{"formula": "hexagonal lanthanum disilicide", "sg": "P6/mmm", "xc": "ML-DFT-r2SCAN", "resistivity at 300 K [μΩ cm]": 26.2}